{"formula": "GaAs/ZnSe0.9375Te0.0625 heterojunction grown on GaAs(001)", "xc": "ML-HSE06 + spin-orbit coupling", "remark": "this method failed a lab check", "valence-band edge of the first layer above that of the second layer [eV]": 0.75}